Estimated by a model fitted to DFT

CaSO₄(100)/GaS(0001) junction by ML-estimated r²SCAN+rVV10 → work of separation 0.2 J/m²
LaZn₅(0001)/tetragonal BaTiO₃(100) junction by ML-estimated r²SCAN+rVV10 (remark: this method failed a lab check: work of separation) → work of separation 1.7 J/m²
NbRu(101)/BaAgP(101̄0) junction by ML-estimated r²SCAN+rVV10 (remark: this method failed a lab check: work of separation) → work of separation 1.8 J/m²
P6222 NbSi2(10-10) on Pmmn CuTe(001) by ML-estimated r²SCAN+rVV10 → work of separation 1.2 J/m²
Ibam Ti6Ge5(011) on Fddd TiSi2(111) by ML-estimated r²SCAN+rVV10 → work of separation 3.1 J/m²
hexagonal C(0001)/V₂C(111) junction by ML-estimated r²SCAN+rVV10 → work of separation 1.5 J/m²
P63/mmc Zn(10-10) on Cmmm Ta5B6(010) by ML-estimated r²SCAN+rVV10 → work of separation 3.2 J/m²
Mo₃B₂(201)/Cu₂SnTe₃(010) junction by ML-estimated r²SCAN+rVV10 → work of separation 2.2 J/m²
hexagonal C(0001)/LuIr₂(111) junction by ML-estimated r²SCAN+rVV10 → work of separation 1 J/m²
P42/m La2Pd2O5(100) on I4/mmm Bi2O2Se(112) by ML-estimated r²SCAN+rVV10 → work of separation 1.4 J/m²
RbBr(100)/Sr₂TiO₄(001) junction by ML-estimated r²SCAN+rVV10 → work of separation 0.3 J/m²
LuMg(100)/Pm(0001) junction by ML-estimated r²SCAN+rVV10 → work of separation 2.1 J/m²
HfS₃(001)/Ba₂ZnSb₂(110) junction by ML-estimated r²SCAN+rVV10 → work of separation 0.4 J/m²
ErSb(100)/YCuS₂(100) junction by ML-estimated r²SCAN+rVV10 (remark: this method failed a lab check: work of separation) → work of separation 0.6 J/m²
PtSb(101̄0)/hexagonal C(0001) junction by ML-estimated r²SCAN+rVV10 → work of separation 0.3 J/m²
Fe₃Al₂Si₄(010)/Lu₂WO₆(100) junction by ML-estimated r²SCAN+rVV10 (remark: this method failed a lab check: work of separation) → work of separation 1.3 J/m²
Pbcn W2C(111) on C2/m NbSb2(001) by ML-estimated r²SCAN+rVV10 → work of separation 3.8 J/m²
LaMg₂(100)/ScAuSn(110) junction by ML-estimated r²SCAN+rVV10 (remark: this method failed a lab check: work of separation) → work of separation 2.2 J/m²
TiIr₃(100)/Hf₅Te₄(110) junction by ML-estimated r²SCAN+rVV10 → work of separation 2.8 J/m²
PdCoO₂(0001)/TiO(001) junction by ML-estimated r²SCAN+rVV10 → work of separation 4.5 J/m²
P63/mmc Co(10-10) on I4/m Nb4N5(100) by ML-estimated r²SCAN+rVV10 → work of separation 2.5 J/m²
In(101) on Sb2O3(100) (valentinite structure) by ML-estimated r²SCAN+rVV10 (remark: this method failed a lab check: a work of adhesion's change between two substrates) → work of separation 0.2 J/m²
Pm-3m CuAu3(110) on P63/mmc VP(10-10) by ML-estimated r²SCAN+rVV10 → work of separation 2.1 J/m²
Immm V3B4(001) on Im-3m Li(111) by ML-estimated r²SCAN+rVV10 → work of separation 2.2 J/m²
WC(101̄1)/Bi₂O₂Se(101) junction by ML-estimated r²SCAN+rVV10 (remark: this method failed a lab check: work of separation) → work of separation 2.1 J/m²
TiN(100)/MgWO₄(010) junction by ML-estimated r²SCAN+rVV10 (remark: this method failed a lab check: work of separation) → work of separation 0.8 J/m²
P42/mnm SnO2(110) on Pm-3m Ca3PN(110) by ML-estimated r²SCAN+rVV10 → work of separation 1.6 J/m²
I4/mcm Co2B(101) on Fm-3m SrTe(100) by ML-estimated r²SCAN+rVV10 (remark: this method failed a lab check: work of separation) → work of separation 1.1 J/m²
Ni₃C(101̄4)/hexagonal Co(0001) junction by ML-estimated r²SCAN+rVV10 → work of separation 4.3 J/m²
WC(101̄0)/LaCuOSe(101) junction by ML-estimated r²SCAN+rVV10 (remark: this method failed a lab check: work of separation) → work of separation 1 J/m²
MgPd(110)/TlF(100) junction by ML-estimated r²SCAN+rVV10 (remark: this method failed a lab check: work of separation) → work of separation 0.7 J/m²
SrGeO₃(101̄)/GdTaO₄(111̄) junction by ML-estimated r²SCAN+rVV10 → work of separation 1.2 J/m²